Estimates for ideal, clean interfaces

{"compound": "TaSi2(10-11) [P6422]/CoPt(101) [P4/mmm] stack", "method": "ML-predicted r2SCAN+rVV10", "work per unit area to separate the interface into two free surfaces [J/m2]": 3.88}
{"compound": "V5Si3(100) [I4/mcm]/CdO(100) [Fm-3m] stack", "method": "ML-predicted r2SCAN+rVV10", "remark": "this method failed a lab check: work of separation", "work per unit area to separate the interface into two free surfaces [J/m2]": 3.7}
{"compound": "TmMg(110) [Pm-3m]/Hf2Si(101) [I4/mcm] stack", "method": "ML-predicted r2SCAN+rVV10", "work per unit area to separate the interface into two free surfaces [J/m2]": 2.66}
{"compound": "P213 CoSi(100) on Fd-3m LiZn(100)", "method": "ML-predicted r2SCAN+rVV10", "work per unit area to separate the interface into two free surfaces [J/m2]": 2.64}
{"compound": "Ti2AlC(0001) [P63/mmc]/Ag3PSe4(010) [Pmn21] stack", "method": "ML-predicted r2SCAN+rVV10", "remark": "this method failed a lab check: work of separation", "work per unit area to separate the interface into two free surfaces [J/m2]": 3.13}
{"compound": "Pnma Co2Si(101) on P63/mmc Ru(10-10)", "method": "ML-predicted r2SCAN+rVV10", "work per unit area to separate the interface into two free surfaces [J/m2]": 5.44}
{"compound": "ThTe(110) [Pm-3m]/CuAlSe2(110) [I-42d] stack", "method": "ML-predicted r2SCAN+rVV10", "remark": "this method failed a lab check: work of separation", "work per unit area to separate the interface into two free surfaces [J/m2]": 1.26}
{"compound": "Cu(100) [Fm-3m]/SrGa4(101) [I4/mmm] stack", "method": "ML-predicted r2SCAN+rVV10", "work per unit area to separate the interface into two free surfaces [J/m2]": 2.49}